I4mm Pb2ZrTiO6(110) [perovskite (100)] on Fm-3m LiI(110) was studied in ML-r2SCAN+rVV10 with HSE06 band edges, where its valence band discontinuity ΔEv (positive if higher in Pb2ZrTiO6) equals -0.99 eV.
GaN(10-10) (P63mc)/ZnS(111)A (F-43m), lattice match 2 was studied in ML-r2SCAN+rVV10 with HSE06 band edges, where its valence band discontinuity ΔEv (positive if higher in GaN) equals -0.17 eV.